According to an ML model of the study of a defect (r2SCAN, against HSE06's band edges), a Zn interstitial defect in Ba4In6O13 (space group Iba2) (remark: further charges may be stable) has a defect's formation energy in mid-gap, under the growth that favours it of 0.35 eV.
According to ML-DFT-r2SCAN, the HfW2/Ge (110) interface has an interface energy of 0.49 J/m².